Surrogate-model predictions for real and hypothetical materials (not first-principles results)

With ML-r2SCAN+rVV10, we obtain for monolayer SnSe2 on TiTe2 a unrelaxed work of separation of 0.25 J/m².
Calculations on IrRh5V2 (Amm2, orthorhombic) with ML-r²SCAN yield a shear modulus of 155 GPa.
Calculations on amorphous Sb10As5Se47Te38 with ML-r2SCAN+rVV10 (remark: a learned potential made the glass) yield a formation energy of 0.03 eV/atom.
With ML-r²SCAN, we obtain for NbC on CdSe(10-10) an interface energy of 0.68 J/m².
With ML-HSE06, we obtain for the point defect Br_{Se} in Ag3S2SbSe2 (C2, monoclinic) (remark: further charges may be stable) a transition level above valence band (0/-1) of 0.82 eV.
Calculations on the (11-21) face of Au2BaIr3 (P6/mmm, hexagonal) with an ML model of the study of adsorption in HSE06+D4 (starting from r2SCAN's structures) yield an adsorption energy of H by HSE06+D4 of -1.09 eV.
Calculations on Eu13Zn6Si6Ge6 (P42/mmc) with ML-PBEsol yield a phonon-limited resistivity at 300 K of 109 μΩ cm.
Calculations on a-Sc0.8Hf0.2O1.6 on a germanium substrate with ML-r2SCAN with hybrid band edges (remark: a learned potential made the glass; this method failed a lab check) yield an electron barrier of 2.68 eV.
With ML-r2SCAN with HSE06 band edges, we obtain for TiRh3/InAlAs2 (110) (remark: this method failed a lab check) an electron barrier of 0.55 eV.
Calculations on the (011) face of Ba2GeNiSi2 (Fmmm, orthorhombic) with ML-r²SCAN yield a work function of 2.31 eV.
With ML-r²SCAN, we obtain for Ni2PtIn (I-4m2) a plasma frequency of 5.00 eV.
Calculations on Ti12Fe12N5 (I-43m) with ML-r²SCAN yield an estimated band gap of 0.00 eV.
Calculations on AlGa5Ge6O21 (Fddd, orthorhombic) with ML-PBEsol yield a shear modulus of 74 GPa.
Calculations on non-crystalline HfNbBO (atomic ratio Hf:Nb:B:O = 10:6:26:58) with ML-r²SCAN (remark: a learned potential made the glass) yield a formation energy of -2.80 eV/atom.
With ML-r2SCAN+U, we obtain for the (210) face of O5TiY2 (Pnma, orthorhombic) an ionization energy of 6.49 eV.
Calculations on FrCrO3F (P1) with ML-HSE06, on the structure from r2SCAN yield an electronic permittivity in HSE06 of 2.51.
Calculations on lead(II) tungstate (PbWO4) (Pnna, orthorhombic) with ML-HSE06 yield an electronic permittivity of 5.13.
Calculations on Sr2Ca2HfZrCr2O12 (P212121) with ML-HSE06 yield an estimated band gap of 2.25 eV.
With ML-HSE06, we obtain for GaLa6P2S3 (C2/m, monoclinic) an estimated band gap of 0.00 eV.
Calculations on the point defect C_{P} in ordered ZnSn0.5Si0.5P2 (I-4, tetragonal) with ML-r2SCAN+rVV10 with HSE06 band edges (remark: further charges may be stable) yield a transition level above valence band (0/-1) of 0.05 eV.
With an ML model of the study of adsorption in HSE06 (starting from r2SCAN's structures), we obtain for the (001) face of GeSbSc (P4/nmm, tetragonal) an adsorption energy of H2O by HSE06 of -0.35 eV.
Calculations on the InAs1−xPx (x = 0.9375)–In0.375Al0.3125Ga0.3125As heterointerface, (001) orientation, at the in-plane lattice constant of InP with ML-HSE06 + SOC (remark: this method failed a lab check) yield an electron barrier from the first layer into the second of 0.06 eV.
With ML-PBEsol, we obtain for MoPt2Al (I4/mmm) an estimated band gap of 0.00 eV.
Calculations on a film of palladium (001) on aluminum nitride (11−20) (wurtzite structure) with ML-r2SCAN+rVV10 with HSE06 band edges yield an electron barrier of 3.46 eV.